These notes report only estimates from a machine-learned model of what the named methods would give, not calculations or measurements. Some random noise has been added.

In surrogate DFT-r2SCAN, the segregation energy (dopant energy at the best interface site minus that inside the semiconductor) associated with an extra Na atom between lattice sites in the interfacial region of Nb$_3$Ir (relaxed from COD 4124664)/Si (111) (remark: an idealized interface) is -1.9 eV.
For Si on As's site next to interstitial Cu in zinc-blende AlAs (F-43m), surrogate DFT-HSE06 gives the pairing energy for neutral defects (positive means attraction) as about 1.71 eV.
Modelling vanadium at an interstitial site bound to a vacant site bordered by two Ge in substitutional positions in diamond cubic Si (No. 227) with surrogate DFT-HSE06, one finds that the interstitial binding energy (relative to the existing neutral cluster and a distant neutral interstitial, positive if bound) is about 3.10 eV.
For the interface segregation energy (lowest-energy interface site minus semiconductor bulk site) of substitutional Mg at the interface that Si (001) forms with Na (remark: an idealized interface), surrogate DFT-r2SCAN yields about -1.9 eV.
With the surrogate DFT-HSE06 functional, the pair binding energy for O substituting for Se immediately neighbouring the vanadium-on-W substitution in single-layer WSe$_2$ (remark: all defects neutral) works out to 0.57 eV.
In the surrogate r2SCAN+rVV10 description of YB$_6$ (111) covered first with O at a coverage of 0.72 ML and then with CuAu (101) (remark: this method has passed no lab check, and failed one on pairs that react), the relaxed adhesion energy (work per area to split the interface, minimized over which surface keeps the impurity) is about 0.49 J m-2.
If surrogate DFT-HSE06 is used for the O_i defect held at the Ga3V cluster in germanium, the resulting interstitial detachment energy (cost of moving the added interstitial far from the cluster, all species neutral) is 3.25 eV.
In this work, the interface segregation energy (referenced to the dopant inside the semiconductor, negative if the best interface site attracts it) for one Nb atom in an interstitial position at the plane of contact between Ag and Si (110) (remark: an idealized interface) at the surrogate DFT-r2SCAN level is -2.1 eV.
Here the pairing energy for neutral pair from neutral constituents (energy released on pairing) for the complex formed by a Te dopant on a F site and a Ta dopant on a Ca site in calcium fluoride (No. 225) is given by surrogate DFT-HSE06 as 6.3 eV.
